Wherever a method is named below, the value is a machine-learned estimate of what it would give, not a calculation or measurement. Some random noise has been added.

In ML-estimated r2SCAN, the relaxed separation work associated with Hf(0001)/CoSi(001) (FeSi structure) with an amount of N equivalent to 1/2 ML between film and substrate (remark: not checked against measurements) is about 3.1 J/m2.
As for the Ti5Ge3/Ge(001) heterointerface hosting the Ag interstitial (remark: an idealized interface), the best-site segregation energy with ML-estimated r2SCAN comes out at about -2.4 eV.
The ML-estimated HSE06 number for the binding energy (cost of moving the two defects far apart, all species neutral) of a complex of Zr at an interstitial site and the Cd_In substitutional defect at nearest-neighbour separation in crystalline InGaZnO4, with Ga and Zn ordered in rows is 4.1 eV.
Q: What is the ML-estimated r2SCAN relaxed separation work for Os(0001) on fluorite-type PbF2(110) with O at an areal density of 5.1 nm^-2 between them (remark: not checked against measurements)? A: 0.1 J/m².
For the neutral binding energy (referenced to the two isolated neutral defects, positive if pairing is favoured) for the 1NN complex of a single Co atom replacing Ge with N at an interstitial site in germanium, the ML-estimated HSE06 value is about 1.7 eV.
[ML-estimated HSE06] The pair binding strength (energy by which the neutral pair lies below its separate neutral constituents) for the nearest-neighbour pair of Ta on a host lattice site and a single W interstitial in Ge is 1.6 eV.
Estimated segregation energy per dopant atom for the Hf_i defect at the junction of TaC and SiGe(110) (remark: an idealized interface) (ML-estimated r2SCAN): about -3.3 eV.
The neutral-state binding energy obtained with ML-estimated HSE06 for quartz-type GeO2 with the As-on-O substitution sitting right next to Mo at an interstitial site is 2.66 eV.
ML-estimated r2SCAN interface segregation energy for one O atom in an interstitial position placed at the LaRu2-on-Ge(001) interface (remark: an idealized interface): -2.7 eV.
